According to ML-r²SCAN, NiSb2Te6 in P-3m1, #164 has an elastic shear modulus of 13 GPa.
According to ML-r²SCAN, the (112) surface of VMo5Si2 in P-4m2 has a specific surface energy of 2.9 J/m2.